Approximate values: calculated results with some random noise added.

For a S(O)-S(O) pair in ZnO, the approximate HSE binding energy for (S(O)–S(O))⁰ formed from S(O)⁰ + S(O)⁰ (isolated defects minus complex) is about -0.5 eV.
Approximate HSE | a Va(N)-Zr(Al) pair in AlN | binding energy for (Zr(Al)–Va(N))²⁻ formed from Zr(Al)⁻ + Va(N)⁻ (isolated defects minus complex) | about 3.61 eV
The binding energy for (Cl(O)–Si(Al))⁻ formed from Cl(O)⁺ + Si(Al)²⁻ (isolated defects minus complex) that approximate PBE0 assigns to a Si(Al)-Cl(O) pair in α-Al2O3 (R-3c, #167) (remark: some electrons of Si_Al(-2) may be the host's own) is about 1.7 eV.
Next is a Va(O)-Va(Al) pair in corundum (Al2O3) (remark: v_Al can rearrange into a lower defect), where approximate PBE0 puts the binding energy for (Va(Al)–Va(O))⁺ formed from Va(Al)⁻ + Va(O)²⁺ (isolated defects minus complex) at 2.7 eV.
If you need the binding energy for E_F at midgap (isolated defects minus complex) for Cu on Zn's site next to interstitial Zn in wurtzite ZnO (P63mc), approximate HSE gives about 0.96 eV.
The approximate HSE result for the binding energy for (Cl(O)–Va(O))³⁺ formed from Cl(O)⁺ + Va(O)²⁺ (isolated defects minus complex) of a Va(O)-Cl(O) pair in monoclinic ZrO2 is about 0.6 eV.
For reference, the approximate r²SCAN binding energy for (F(O)–N(O))²⁺ formed from F(O)⁺ + N(O)⁺ (isolated defects minus complex) for a N(O)-F(O) pair in zircon-type HfSiO4 is about -0.3 eV.
This section concerns a P(C)-Al(C) pair in diamond (C), whose binding energy for (Al(C)–P(C))²⁺ formed from Al(C)⁺ + P(C)⁺ (isolated defects minus complex) in approximate r²SCAN is about -0.8 eV.
For reference, the approximate PBE0 binding energy for (Zn(Al)–Va(Al))⁺ formed from Zn(Al)⁰ + Va(Al)⁺ (isolated defects minus complex) for a Va(Al)-Zn(Al) pair in α-Al2O3 (R-3c, #167) (remark: Zn_Al–v_Al(+1) can rearrange into a lower defect; Zn_Al–v_Al can rearrange into a lower defect; the host may rearrange around v_Al(+1); v_Al can rearrange into a lower defect) is about 0.37 eV.
Estimated binding energy for (Va(Si)–H(i))⁻ formed from Va(Si)⁰ + H(i)⁻ (isolated defects minus complex) for a H(i)-Va(Si) pair in 4H-SiC (remark: v_Si–H_i can rearrange into a lower defect; v_Si can rearrange into a lower defect) (approximate HSE): about 4.69 eV.
System: a Sr(Hf)-La(Hf) pair in ZrHfO4 (Pc, #7, ordered arrangement of the alloy atoms); functional: approximate PBE0; binding energy for (La(Hf)–Sr(Hf))⁰ formed from La(Hf)⁰ + Sr(Hf)⁰ (isolated defects minus complex): about 0.71 eV.
The approximate PBE0 number for the binding energy for (P(Si)–P(Si))⁰ formed from P(Si)⁻ + P(Si)⁺ (isolated defects minus complex) of a P(Si)-P(Si) pair in alpha-quartz SiO2 (P3_221, #154) (remark: the host may rearrange around P_Si–P_Si(0)) is 2.3 eV.
This section concerns a Si(Al)-Ge(Al) pair in AlN, whose binding energy for (Ge(Al)–Si(Al))⁰ formed from Ge(Al)⁻ + Si(Al)⁺ (isolated defects minus complex) in approximate HSE is about 1.27 eV.
The approximate PBE0 binding energy for (Ga(Hf)–W(Hf))²⁺ formed from Ga(Hf)⁰ + W(Hf)²⁺ (isolated defects minus complex) for a W(Hf)-Ga(Hf) pair in ZrHfO4 (Pc, #7, ordered arrangement of the alloy atoms) (remark: a level of Ga_Hf–W_Hf may be missing) is about 0.6 eV.
In the case of Mo on W's site next to N on S's site in 2H-WS2 (P63/mmc), the binding energy for (Mo(W)–N(S))⁻ formed from Mo(W)⁰ + N(S)⁻ (isolated defects minus complex) from approximate HSE is -0.2 eV.
What does approximate HSE give for the binding energy for (Al(La)–Si(La))⁻ formed from Al(La)⁰ + Si(La)⁻ (isolated defects minus complex) of a Si(La)-Al(La) pair in hexagonal La2O3? 0.5 eV.
